Values estimated by a neural network (not first-principles results):

Q: What does ML-r2SCAN meta-GGA give for the (01-12) surface of Cd4PtO6 [R-3c] (from the bulk band edges)?
A: The valence band maximum below the vacuum level is 5.06 eV.

Q: What does ML-HSE06 hybrid DFT give for Br on O's site in Bi2O3 [Pccn] (remark: further charges may be stable)?
A: The acceptor ionization energy (0/−) is 2.85 eV.

Q: What does ML-r2SCAN+rVV10 give for a (0001)-oriented surface of Li1 N2 Ta1 [R-3m, no. 166]?
A: The valence band maximum below the vacuum level is 3.25 eV.

Q: What does ML-r2SCAN, quasi-harmonic to first order give for W2IrN [P-6m2]?
A: The average linear CTE at 300 K (r2SCAN) is 5.1 ppm/K.

Task: estimate the ML-r2SCAN meta-GGA result for Hf6Al2Fe7Rh10 [P4/nmm].
Answer: ω_p 2.77 eV

Q: What does ML-r2SCAN+rVV10 with HSE06 band edges give for P-4m2 CdZnTe2(001) [zincblende (100)] on I-42m Zr3SiO8(001)?
A: The valence band offset (CdZnTe2 relative to Zr3SiO8) is 4.02 eV.

Task: estimate the ML-r2SCAN meta-GGA result for Ru/Zr site exchange in Ru2 Ta1 Zr1 [P4/mmm, no. 123] (charge: 0).
Answer: total energy change on exchanging the positions of two nearby atoms 2.07 eV

Q: What does ML-r2SCAN meta-GGA give for a dilute solid solution of lanthanum in wolfram [Pm-3n, no. 223]?
A: The impurity solution energy relative to its pure element is 5.23 eV.

Q: What does ML-r2SCAN+rVV10 give for a-Al–Ti–Zr–O–N (15.8 at.% Al, 12.6 at.% Ti, 12.2 at.% Zr, 32.1 at.% O and 27.4 at.% N) (remark: a learned potential made the glass)?
A: The formation energy per atom (E_form) is -2.49 eV per atom.

Q: What does ML-r2SCAN+rVV10 with HSE06 band edges give for F on O's site in C16H6O8Pb2 [C2/m] (remark: further charges may be stable)?
A: The acceptor ionization energy (0/−) is 2.94 eV.

Task: estimate the ML-r2SCAN+rVV10 result for rhombohedral LaAlO3(10-14)/HfSe2(0001) (remark: this method failed a lab check).
Answer: work of separation W_sep 0.37 J/m^2

Task: estimate the ML-r2SCAN with HSE06 band edges result for a Mn_Al center in alpha-cuprous tetrachloroaluminate (in the growth regime where the defect forms most readily) (remark: further charges may be stable).
Answer: defect formation energy with E_F halfway between the VBM and CBM -0.04 eV